1. CsMgPO4 (caesium magnesium phosphate) in #33: ML-r2SCAN energy of formation -2.73 eV per atom
2. trigonal silicon nitride (10-10)/cubic TbNiSb(110) heterostructure: ML-r2SCAN+rVV10 with HSE06 band edges (remark: 4f levels left out) valence offset (film less substrate) -2.20 eV
3. RuIrSbTeS2 in #4: ML-HSE06 predicted band gap 1.47 eV
4. zirconium nickel indium antimonide (Zr2Ni2InSb) in #122, substitutional tin impurity at the indium site (Sn_In): ML-HSE06 (remark: further charges may be stable) transition level above valence band (+1/0) 0.54 eV
5. barium lanthanum silicide (BaLaSi4) in #146: ML-r2SCAN resistivity at 300 K 75 μΩ cm
6. Cu2InAlS4 in I-42m, (102) surface: ML-r2SCAN+rVV10 surface energy 0.72 J/m²
7. MnO in Immm, (001) surface, from the bulk band edges: ML-r2SCAN ionization potential 4.10 eV
8. ordered Ge0.75Si0.25Te in #160, migration of the tellurium interstitial, ion charge: 2, path: the easiest: ML-HSE06 on a learned potential's paths migration barrier 0.23 eV